Learned estimates of DFT results for real and hypothetical materials (not calculations)

compound, symmetry, case, functional, surface energy σ [J m⁻²]
rhombohedral ZrHfMg2O6, No. 146, (01-12) slab, ML-r2SCAN+U, 1.5